Machine-learning estimates for materials that may not exist (not first-principles results):

Er4HfMg4 in P4/nmm, (001) surface by ML-r²SCAN -> electron work function 3.19 eV
CsCaPSe4 in P41212 by ML-r²SCAN+rVV10 -> m<sub>h</sub> 1.63 mₑ
TiCu on Si(111), with segregated Pd by ML-r²SCAN with HSE06 band edges (remark: this method failed a lab check) -> n-type barrier height 0.41 eV
Tl<sub>5</sub>BiTe<sub>4</sub> in C2/m, No. 12 by ML-HSE -> estimated bandgap energy 0.40 eV
AsPBr<sub>14</sub> in Amm2, No. 38 by ML-HSE -> estimated bandgap energy 2.14 eV
Cs2Tl2PdSn2Te9 in Fmmm by ML-r²SCAN+rVV10 -> formation enthalpy -0.47 eV/atom
Pnma NdScO3(100) on I-42d CuAlS2(101) by ML-r²SCAN+rVV10 with HSE06 band edges (remark: 4f levels left out) -> valence-band offset (NdScO<sub>3</sub> minus CuAlS<sub>2</sub>) -2.42 eV
Na<sub>3</sub>Li<sub>3</sub>HfZr<sub>2</sub>S<sub>9</sub> in I4<sub>1</sub>/a, No. 88 by ML-HSE -> estimated bandgap energy 2.30 eV
Cs<sub>2</sub>K<sub>3</sub>RbAg<sub>6</sub>I<sub>12</sub> in P-1, No. 2 by ML-r²SCAN+rVV10 -> estimated bandgap energy 2.74 eV
BaGe(PO<sub>4</sub>)<sub>2</sub> in C2/c, No. 15, interstitial Ge, defect formation energy minimized over growth conditions by ML-r²SCAN with HSE06 band edges (remark: further charges may be stable) -> formation energy for E<sub>F</sub> in the middle of the band gap 3.47 eV
GeV<sub>2</sub>F<sub>6</sub> in C2/m, No. 12 by ML-r²SCAN+U+rVV10 -> formation enthalpy -2.57 eV/atom
a-B<sub>38</sub>C<sub>38</sub>N<sub>24</sub> (ρ = 2.530 g/cm³) by ML-r²SCAN+rVV10 (remark: a learned potential made the glass) -> elastic modulus 303 GPa